Estimates for ideal, clean interfaces

According to ML-r2SCAN+rVV10, LaCd (100) [Pm-3m] on SrN2O6 (100) [Pa-3] (remark: this method failed a lab check: work of separation) has a work of separation of 5.92 J/m².
According to ML-r2SCAN+rVV10, I4/mmm In(101) on Fm-3m CdF2(111) (remark: this method failed a lab check: work of separation) has a work of separation of 0.52 J/m².
According to ML-r2SCAN+rVV10, I4/m Ti5Se4(110) on Fm-3m CaF2(111) (remark: this method failed a lab check: work of separation) has a work of separation of 0.61 J/m².
According to ML-r2SCAN+rVV10, R-3m RbYS2(0001) on P-3m1 CaCd2Sb2(0001) has a work of separation of 0.24 J/m².